According to ML-HSE06, Rb8UMo3S8O8 (C2/m) has a predicted smallest direct gap of 2.35 eV.
According to ML-GW (G0W0@r2SCAN), CaTl6V4O20 (Cm) has a predicted smallest direct gap of 2.75 eV.
At the ML-HSE06 level, PmCl3 (P63/mmc) (remark: 4f levels left out) shows a predicted smallest direct gap of 4.84 eV.
At the ML-r2SCAN+U level, LaCo7H9Br3O12 (C2/m) shows a predicted smallest direct gap of 2.90 eV.
According to ML-HSE06, KTaWO6 (P4/mmm) has a predicted smallest direct gap of 3.35 eV.
According to ML-r2SCAN+U, CuMoAsO6 (P42nm) has a predicted smallest direct gap of 0.59 eV.
At the ML-HSE06 level, TaSn2O6 (P21/c) shows a predicted smallest direct gap of 1.54 eV.
At the ML-r2SCAN+U level, V2Fe8AsO17 (Cm) shows a predicted smallest direct gap of 0.81 eV.
According to ML-HSE06, Zr2Nb3Co4AgSn5 (P1) has a predicted smallest direct gap of 1.30 eV.
According to ML-HSE06, GdN (P63mc) has a predicted smallest direct gap of 2.27 eV.
According to ML-HSE06, Ca3Sn4As3O3F23 (P21/m) has a predicted smallest direct gap of 4.95 eV.
According to ML-HSE06, K2TlRuCl6 (C2/m) has a predicted smallest direct gap of 2.08 eV.